Estimates from a network trained on simulations for materials that may not exist (not simulated directly).

When triclinic In2O(AsO4) (space group P-1) is calculated with ML-HSE06 hybrid DFT, the predicted band gap is 2.88 eV.
We ran ML-HSE06 hybrid DFT on cubic cesium barium calcium arsenide (Cs3Ba2CaAs3) (space group F-43m) and found that its predicted band gap is 1.58 eV.
We ran ML-GW (G0W0@r2SCAN) on triclinic ZnCoO(PO4) (space group P-1) and found that its predicted band gap is 2.19 eV.
When Y6Sc4S15 (space group C2) is calculated with ML-HSE06 hybrid DFT, the predicted band gap is 2.41 eV.
We ran ML-HSE06 hybrid DFT on orthorhombic Ag2GeS3 (space group Cmc2_1) and found that its predicted band gap is 1.68 eV.
We ran ML-HSE06 hybrid DFT on Cs3VF6 (space group P21/c) and found that its predicted band gap is 3.69 eV.
We ran ML-DD-RSH-CAM with spin-orbit coupling on monoclinic intermetallic Ti3In3Ru2Au (space group C2/c) and found that its predicted band gap is 0.50 eV.
When monoclinic potassium sodium nickel oxide (KNaNi2O4) (space group P2_1/c) is calculated with ML-HSE06 hybrid DFT, the predicted band gap is 2.36 eV.
We ran ML-HSE06 hybrid DFT on RaCdTe2 (space group C2/c) and found that its predicted band gap is 2.27 eV.
We ran ML-HSEsol on rhombohedral strontium palladium oxide (Sr4PdO6) (space group R-3c) and found that its predicted band gap is 3.37 eV.
We ran ML-HSE06 hybrid DFT on orthorhombic intermetallic BaPd2Sn (space group Pnma) and found that its predicted band gap is 0.00 eV.
We ran ML-HSE06 hybrid DFT on orthorhombic lithium molybdenum oxide (Li2Mo2O7) (space group Cmc2_1) and found that its predicted band gap is 3.88 eV.
We ran ML-HSE06 hybrid DFT on rhombohedral LiMgHf2Ir2AlBi (space group R3m) and found that its predicted band gap is 0.55 eV.
We ran ML-HSE06 hybrid DFT on tetragonal GeClF (space group P-4m2) and found that its predicted band gap is 4.28 eV.
We ran ML-HSE06 hybrid DFT on orthorhombic CdGaAsS (space group Pmm2) and found that its predicted band gap is 1.07 eV.
When orthorhombic rubidium zirconium tin fluoride (RbZrSnF7) (space group Pnma) is calculated with ML-PBE0, the predicted band gap is 6.26 eV.
When Rb3N (space group P6/mmm) is calculated with ML-HSE06 hybrid DFT, the predicted band gap is 0.03 eV.
When triclinic scandium niobium fluoride (Sc2Nb2F13) (space group P-1) is calculated with ML-HSE06 hybrid DFT, the predicted band gap is 1.45 eV.
We ran ML-HSE06 hybrid DFT on orthorhombic bismuth thallium oxide (BiTlO2) (space group Pnma) and found that its predicted band gap is 2.21 eV.
When triclinic hafnium titanium oxide (HfTiO4) (space group P1) is calculated with ML-HSE06 hybrid DFT, the predicted band gap is 4.61 eV.
We ran ML-HSE06 hybrid DFT on C22H18CoN2O10 (space group P-1) and found that its predicted band gap is 3.09 eV.
We ran ML-HSE06 hybrid DFT on orthorhombic Rb6RuPt3Cl12O10 (space group Ima2) and found that its predicted band gap is 1.92 eV.
When monoclinic Sc2Si4O11 (space group P2_1/c) is calculated with ML-HSE06 hybrid DFT, the predicted band gap is 6.67 eV.
When trigonal LiAl3SiSb2 (space group P3m1) is calculated with ML-HSE06 hybrid DFT, the predicted band gap is 0.80 eV.
When AgCrPAu2 (space group P21/c) is calculated with ML-HSE06 hybrid DFT, the predicted band gap is 0.00 eV.
We ran ML-HSE06 hybrid DFT on trigonal Ba2In4AsP3 (space group P3m1) and found that its predicted band gap is 0.65 eV.
When Ra2PO2N2H (space group I-4m2) is calculated with ML-HSE06 hybrid DFT, the predicted band gap is 4.05 eV.
We ran ML-HSE06 hybrid DFT on Ti6Zn2CuSi3Ru12 (space group P-1) and found that its predicted band gap is 0.00 eV.
We ran ML-HSE06 hybrid DFT on orthorhombic MgTa3Si4N11 (space group Aea2) and found that its predicted band gap is 2.58 eV.
When monoclinic C13H7Br2FO2 (space group P2_1) is calculated with ML-HSE06 hybrid DFT, the predicted band gap is 3.65 eV.
We ran ML-HSE06 hybrid DFT on hexagonal iron cobalt hydride (FeCoH) (space group P-62m) and found that its predicted band gap is 0.00 eV.
When monoclinic cesium titanium molybdenum oxide (Cs2TiMo3O12) (space group C2) is calculated with ML-DD-r2SCANH with spin-orbit coupling, the predicted band gap is 6.40 eV.